Approximate values: calculated results with some random noise added.

For reference, the approximate HSE06 (2−/3−) thermodynamic transition level below the conduction band edge for an O-on-N substitution complexed with the N vacancy (O_{N}–V_{N}) in β-trisilicon tetranitride (remark: O_N–v_N(-2) has rearranged away from the named sites; the host may rearrange around O_N–v_N(-3)) is 0.31 eV.
The approximate r²SCAN migration barrier for 3D diffusion for vacancy-assisted diffusion of substitutional Hf on Ga sites in zinc blende gallium monoarsenide (doubly negative) is about 2.2 eV.
If approximate HSE06 is used for a Be-on-Si substitution complexed with a P-on-C substitution (Be_{Si}–P_{C}) in 4H-carborundum, the resulting binding energy of the complex for neutral pair from neutral constituents (energy released on pairing) is about 4.35 eV.
Our approximate r²SCAN estimate of the solute segregation energy ΔE_seg referenced to a bulk-like site in Si for Sn in place of Si at the interface of GaP on Si(001) (0.84×10¹⁴ per cm²) is -0.05 eV.
Question: For vacancy-assisted diffusion of substitutional Zr on Mo sites in bcc molybdenum, what is the highest transition-state energy among solute hops in approximate r²SCAN? Answer: about 0.74 eV.
Using approximate HSE06, we find that the highest transition-state energy among solute hops for vacancy-assisted diffusion of substitutional Bi on Si sites in 3C-carborundum (net charge 0, unpaired electrons: 1) (remark: The lowest form's or the saddle's largest moves, in the smaller cell and then in HSE06, add up to over 0.8 Å, so HSE06's value is less sure) is about 4.7 eV.
At the approximate r²SCAN level, the migration barrier for 3D diffusion for Ar hopping between interstitial positions in bixbyite diindium trioxide (net charge 0) is about 2.23 eV.
In the approximate r²SCAN description of Bi incorporated on As or P sites at the In₀.₅Al₀.₅As/InP(001) heterojunction interface (0.72×10¹⁴ per cm²), the segregation energy E_seg from the In₀.₅Al₀.₅As interior is about -0.14 eV.
Entry for a P-on-Ge substitution complexed with a H interstitial defect (P_{Ge}–Hᵢ) in quartz-type germanium(IV) oxide (remark: the host may rearrange around P_Ge–H_i(0)): approximate HSE06 metastable donor ionization energy (+/0) = about 2.18 eV.
Approximate r2SCAN+rVV10 with HSE06 band edges predicts the conduction band offset ΔEc (positive if lower in PdSe₂) for Cmcm Sr3Sn2O7(100) on Pbca PdSe2(001) to be about 1.4 eV.
The approximate r²SCAN prediction for the segregation energy normalized by the number of defects of a Σ5(310) grain boundary in Mo with C at interstitial site 1 (2-fold supercell) is -2.14 eV.
The value we adopt for the approximate r²SCAN minimum energy found with respect to the nearest pair for charge -2 and defect–defect distance 4.56 Å of Mg on Zn's site next to a vacancy of Zn in wurtzite ZnO (P63mc) is about 0.04 eV.
Within approximate HSE06, the (+/0) thermodynamic transition level above the valence band edge for a Sc-on-Zr substitution complexed with a Ta-on-Zr substitution (Sc_{Zr}–Ta_{Zr}) in baddeleyite (zirconium(IV) oxide) comes to 0.3 eV.
The table lists the approximate r2SCAN (VASP, on a learned potential's structure, cutoff ev: 450, mesh ang: 32, semicore: True) segregation energy normalized by the number of defects for a Σ = 19 (331) boundary in rhodium with sulfur occupying interstice 1 and nitrogen substituting for the large-volume boundary atom as about -1.12 eV.
